Machine-learning estimates, not calculations

crystal & space group & case & theory & remark & result \\
\hline
orthorhombic nickel monosilicide & - & vacancy-mediated Ga diffusion on the Ni sublattice & estimated r2SCAN & - & migration barrier 2.45 eV \\
diamond cubic Si & Fd-3m & C on Si's site next to Ti on Si's site & surrogate HSE06 & - & binding energy E$_b$ (C$_{\mathrm{Si}}^{0}$ + Ti$_{\mathrm{Si}}^{0}$ -> (C$_{\mathrm{Si}}$-Ti$_{\mathrm{Si}}$)$^{0}$, positive = bound) 0.4 eV \\
2H-tungsten(IV) selenide & P6$_3$/mmc & defect pair of W on the Se site and interstitial H & surrogate HSE06 & - & binding energy E$_b$ (W$_{\mathrm{Se}}^{0}$ + H$_{\mathrm{i}}^{0}$ -> (W$_{\mathrm{Se}}$-H$_{\mathrm{i}}$)$^{0}$, positive = bound) 0.15 eV \\
MgO & Fm-3m & C on O's site next to F on O's site & ML-HSE06 & - & binding energy E$_b$ (C$_{\mathrm{O}}^{-}$ + F$_{\mathrm{O}}^{+}$ -> (C$_{\mathrm{O}}$-F$_{\mathrm{O}}$)$^{0}$, positive = bound) 0.63 eV \\
iridium & - & vacancy-mediated F diffusion on the Ir sublattice & ML-estimated r2SCAN & - & migration barrier 1.52 eV \\
ZrO2 & P42/nmc & As migration by the vacancy mechanism, tetragonal, on O's site, paired with a vacancy of O, charge -1 & surrogate HSE06 & - & migration barrier 3.14 eV \\
zinc monoxide & - & defect pair of an As-on-Zn substitution and a Cu-on-Zn substitution & estimated HSE06 & - & binding energy E$_b$ (neutral pair from neutral constituents, positive = bound) 0.59 eV \\
zinc-blende SiGe & - & defect pair of an As-on-Si substitution and interstitial Na, chemically ordered alloy & ML-estimated HSE06 & - & binding energy E$_b$ (E$_F$ = E$_v$ + E$_g$/2, positive = bound) -0.34 eV \\
4H-SiC & P63mc & S on C's site next to interstitial Cu & estimated HSE06 & shallow levels aren't counted & (+/0) donor level above the valence band 2.92 eV \\
zircon-type hafnium(IV) silicate & - & interstitial N diffusion, q=+1 & ML-predicted r2SCAN & - & migration barrier 1.89 eV \\
ferroelectric orthorhombic hafnium(IV) oxide & - & defect pair of an As-on-O substitution and interstitial Mn & surrogate HSE06 & - & binding energy E$_b$ (neutral pair from neutral constituents, positive = bound) 2.17 eV \\
gallium monoarsenide & - & defect pair of a Te-on-As substitution and interstitial Be & estimated HSE06 & - & binding energy E$_b$ (Te$_{\mathrm{As}}^{+}$ + Be$_{\mathrm{i}}^{2+}$ -> (Te$_{\mathrm{As}}$-Be$_{\mathrm{i}}$)$^{3+}$, positive = bound) -0.81 eV \\
bixbyite In2O3 & Ia-3 & N on O's site next to interstitial Cu & surrogate HSE06 & shallow levels aren't counted & (2+/+) double donor level above the valence band 1.19 eV \\
rutile germanium(IV) oxide & P4$_2$/mnm & defect pair of a Li-on-Ge substitution and a S-on-O substitution & ML-HSE06 & - & binding energy E$_b$ (Li$_{\mathrm{Ge}}^{+}$ + S$_{\mathrm{O}}^{4+}$ -> (Li$_{\mathrm{Ge}}$-S$_{\mathrm{O}}$)$^{5+}$, positive = bound) 6.26 eV \\
monoclinic indium gallium zinc oxide & P2/m & defect pair of an Ag-on-Ga substitution and an Y-on-Ga substitution, chemically ordered alloy & surrogate HSE06 & - & binding energy E$_b$ (Ag$_{\mathrm{Ga}}^{-}$ + Y$_{\mathrm{Ga}}^{0}$ -> (Ag$_{\mathrm{Ga}}$-Y$_{\mathrm{Ga}}$)$^{-}$, positive = bound) 0.17 eV \\
molybdenite (moly disulfide) & P6$_3$/mmc & defect pair of a Ga-on-Mo substitution and a S-site vacancy & ML-HSE06 & - & binding energy E$_b$ (neutral pair from neutral constituents, positive = bound) 1.18 eV \\
alpha-quartz silicon(IV) oxide & P3$_2$21 & defect pair of interstitial Fe and interstitial O & ML-estimated HSE06 & - & binding energy E$_b$ (Fe$_{\mathrm{i}}^{+}$ + O$_{\mathrm{i}}^{-}$ -> (Fe$_{\mathrm{i}}$-O$_{\mathrm{i}}$)$^{0}$, positive = bound) 3.11 eV \\
rutile tin(IV) oxide & - & defect pair of a Sr-on-Sn substitution and interstitial H & estimated HSE06 & - & binding energy E$_b$ (neutral pair from neutral constituents, positive = bound) 3.02 eV \\
diamond-cubic carbon & - & interstitial Ag diffusion, q=0 & ML-predicted r2SCAN & - & migration barrier 1.86 eV \\
monoclinic hafnium zirconate & Pc & defect pair of a Fe-on-Zr substitution and a Ti-on-Hf substitution, chemically ordered alloy & estimated HSE06 & - & binding energy E$_b$ (Fe$_{\mathrm{Zr}}^{2-}$ + Ti$_{\mathrm{Hf}}^{2-}$ -> (Fe$_{\mathrm{Zr}}$-Ti$_{\mathrm{Hf}}$)$^{4-}$, positive = bound) -0.4 eV \\
A-lanthanum sesquioxide & - & defect pair of a Re-on-La substitution and a S-on-O substitution & ML-HSE06 & - & binding energy E$_b$ (Re$_{\mathrm{La}}^{2+}$ + S$_{\mathrm{O}}^{2+}$ -> (Re$_{\mathrm{La}}$-S$_{\mathrm{O}}$)$^{4+}$, positive = bound) 0.72 eV \\
tetragonal strontium titanium trioxide & - & interstitial Cl diffusion, q=+3 & ML-estimated r2SCAN & - & migration barrier 1.52 eV \\
zinc-blende ZnS & - & defect pair of an Al-on-Zn substitution and a Si-on-S substitution & ML-estimated HSE06 & shallow levels aren't counted & (0/-) acceptor level above the valence band 1.49 eV \\
alpha-tin(II) oxide & - & defect pair of a Ga-on-O substitution and a Ge-on-Sn substitution & ML-HSE06 & shallow levels aren't counted & (+/-) transition level below the conduction band 0.02 eV \\
aluminium nitride & - & defect pair of an O-on-N substitution and interstitial Ni & ML-predicted HSE06 & shallow levels aren't counted & (2+/+) double donor level above the valence band 1.58 eV \\
BN & F-43m & Zr on B's site next to interstitial N & ML-estimated HSE06 & shallow levels aren't counted & (0/2-) transition level above the valence band 5.29 eV \\
wurtzite GaN & P63mc & Al on Ga's site next to Y on Ga's site & ML-HSE06 & - & binding energy E$_b$ (neutral pair from neutral constituents, positive = bound) 0.03 eV \\
Co & P63/mmc & Fe migration by the vacancy mechanism, hcp, on Co's site, paired with a vacancy of Co & ML-r2SCAN & - & migration barrier 0.75 eV \\
wurtzite beryllium monoxide & - & vacancy-mediated Cl diffusion on the O sublattice, q=+3 & ML-r2SCAN & - & migration barrier 2.65 eV \\
germanium & - & defect pair of substitutional Al and substitutional Ru & ML-predicted HSE06 & - & binding energy E$_b$ (p-type limit, E$_F$ = E$_v$, positive = bound) 0.81 eV \\
monoclinic gallium sesquioxide & - & defect pair of a Ti-on-Ga substitution and interstitial Na & estimated HSE06 & - & binding energy E$_b$ (neutral pair from neutral constituents, positive = bound) 0.04 eV \\
bixbyite yttrium sesquioxide & - & defect pair of a Cu-on-Y substitution and a Si-on-Y substitution & ML-HSE06 & - & binding energy E$_b$ (Cu$_{\mathrm{Y}}^{2-}$ + Si$_{\mathrm{Y}}^{-}$ -> (Cu$_{\mathrm{Y}}$-Si$_{\mathrm{Y}}$)$^{3-}$, positive = bound) 0.37 eV \\